amorphous SiO2–HfO2 dielectric stack incorporating a layer of P–Ag–O with cation fractions of 75% P and 25% Ag by ML-r2SCAN (remark: a learned potential made the glass; this method failed a lab check; the HfO2 is largely crystalline) → ΔV_th -0.787 V
Li4Ga15Ru6Au5 (space group P-6), (10-10) slab by ML-RPBE → RPBE E_ad(CO) -1.42 eV
bcc sodium (110) on top of rhombohedral KSmS2 (0001) by ML-r²SCAN+rVV10 with HSE06 band edges (remark: this method failed a lab check; 4f levels left out) → barrier height Φ_Bn 1.19 eV
AlNi (space group Pm-3m), (211) surface by ML-r2SCAN → work function φ 4.52 eV